ML-r2SCAN+rVV10 gives the Mg2Ga2Se5 bilayer (remark: this method failed a lab check) a work of adhesion of 0.250 J/m^2.
ML-r2SCAN+rVV10 predicts that the TaCoSe4 bilayer (remark: this method failed a lab check) has a work of adhesion of 0.345 J/m^2.
ML-r2SCAN+rVV10 gives the MnPS3 bilayer (remark: this method failed a lab check) a work of adhesion of 0.247 J/m^2.
ML-r2SCAN+rVV10 gives the Sr2GeO2Br2 bilayer (remark: this method failed a lab check) a work of adhesion of 0.299 J/m^2.
ML-r2SCAN+rVV10 gives the HfSiTe4 bilayer (remark: this method failed a lab check) a work of adhesion of 0.336 J/m^2.
ML-r2SCAN+rVV10 gives the Co(OH)2 bilayer (remark: this method failed a lab check) a work of adhesion of 0.621 J/m^2.
ML-r2SCAN+rVV10 predicts that the V2MgTe6 bilayer (remark: this method failed a lab check) has a work of adhesion of 0.350 J/m^2.
ML-r2SCAN+rVV10 gives the AgCTeO3F3 bilayer (remark: this method failed a lab check) a work of adhesion of 0.280 J/m^2.
ML-r2SCAN+rVV10 predicts that the FeCoTe4 bilayer (remark: this method failed a lab check) has a work of adhesion of 0.566 J/m^2.
ML-r2SCAN+rVV10 predicts that the W2CuCl10 bilayer (remark: this method failed a lab check) has a work of adhesion of 0.223 J/m^2.
ML-r2SCAN+rVV10 predicts that the PbP2Se4 bilayer (remark: this method failed a lab check) has a work of adhesion of 0.268 J/m^2.
ML-r2SCAN+rVV10 predicts that bilayer Cr3Se4 (remark: this method failed a lab check) has a work of adhesion of 0.368 J/m^2.
ML-r2SCAN+rVV10 predicts that the SbSeS bilayer (remark: this method failed a lab check) has a work of adhesion of 0.319 J/m^2.
ML-r2SCAN+rVV10 predicts that bilayer NaAlI4O12 (remark: this method failed a lab check) has a work of adhesion of 0.731 J/m^2.
ML-r2SCAN+rVV10 gives the AlGaS3 bilayer (remark: this method failed a lab check) a work of adhesion of 0.271 J/m^2.
ML-r2SCAN+rVV10 gives 2L-MgCl2 (SG 164) (remark: this method failed a lab check) a work of adhesion of 0.168 J/m^2.